# Estimates from a network trained on simulations for real and hypothetical materials

- C8H18N10S2(1 -1 0) surface (P-1), from the bulk band edges: ML-r2SCAN meta-GGA ionization potential (IP) 5.6 eV
- Cu3AsS4 (Pmn21), (110) surface, from the bulk band edges: ML-HSE06 hybrid DFT ionization potential (IP) 5.4 eV
- AgBe2AlSe4 (I-42m), (114) surface, from the bulk band edges: ML-HSE06 hybrid DFT ionization potential (IP) 6.2 eV
- YSbO4 (I41/amd), (100) surface, from the bulk band edges: ML-HSE06 hybrid DFT ionization potential (IP) 8.8 eV
- N2 O5 Zr4(0 1 0) surface (Cm), from the bulk band edges: ML-HSE06 hybrid DFT ionization potential (IP) 5.9 eV
- ordered In0.125Al0.875As(1 0 0) surface (F-43m), from the bulk band edges: ML-HSE06 hybrid DFT ionization potential (IP) 5.6 eV
- Ba5 Sb4(1 0 0) surface (Cmce), from the bulk band edges: ML-HSE06 hybrid DFT ionization potential (IP) 4.5 eV
- ordered Zn0.2Hg0.8S(11-20) surface (P3m1), from the bulk band edges: ML-HSE06 hybrid DFT ionization potential (IP) 5.9 eV
- As2 K4 Si1(1 1 0) surface (C222_1), from the bulk band edges: ML-HSE06 hybrid DFT ionization potential (IP) 2.3 eV
- Fe1 O4 S1(0 0 1) surface (Cmcm), from the bulk band edges: ML-r2SCAN+U ionization potential (IP) 5.6 eV
- Rb2 Te1(1 1 0) surface (Fm-3m), from the bulk band edges: ML-HSE06 hybrid DFT ionization potential (IP) 4.3 eV
- C8H6F3NO(1 1 -1) surface (P-1), from the bulk band edges: ML-r2SCAN meta-GGA ionization potential (IP) 6.1 eV
- Ge2TcO6 (P21/c), (010) surface, from the bulk band edges: ML-HSE06 hybrid DFT ionization potential (IP) 8.5 eV
- P6 Pt4 Sr1(0 0 1) surface (C2/m), from the bulk band edges: ML-r2SCAN meta-GGA ionization potential (IP) 3.7 eV
- Ca4 Ga3 Ge2 O17 Ta1 Tl4(1 0 -1) surface (P-1), from the bulk band edges: ML-HSE06 hybrid DFT ionization potential (IP) 5.8 eV
- H4 K5 Mg4 N1 S17 Sn5(1 1 0) surface (I-4m2), from the bulk band edges: ML-HSE06 hybrid DFT ionization potential (IP) 5.9 eV